- Ir (111)/1L ZrSe2 contact: ML-r2SCAN+rVV10 energy per unit area to separate the interface into unrelaxed slabs 1.4 J/m^2
- monolayer MoTe2 on Pb(100): ML-r2SCAN+rVV10 energy per unit area to separate the interface into unrelaxed slabs 0.4 J/m^2
- Re (10-10)/1L WSe2 contact: ML-r2SCAN+rVV10 energy per unit area to separate the interface into unrelaxed slabs 1.3 J/m^2
- Cd (10-10)/1L GaTe contact: ML-r2SCAN+rVV10 energy per unit area to separate the interface into unrelaxed slabs 0.3 J/m^2
- HfSiS/1L SnS2 contact: ML-r2SCAN+rVV10 energy per unit area to separate the interface into unrelaxed slabs 0.2 J/m^2
- monolayer MoTe2 on Al(111): ML-r2SCAN+rVV10 energy per unit area to separate the interface into unrelaxed slabs 0.4 J/m^2
- Fe (110)/1L GeSe contact: ML-r2SCAN+rVV10 energy per unit area to separate the interface into unrelaxed slabs 3.3 J/m^2
- Rh (111)/1L SnSe contact: ML-r2SCAN+rVV10 energy per unit area to separate the interface into unrelaxed slabs 2.0 J/m^2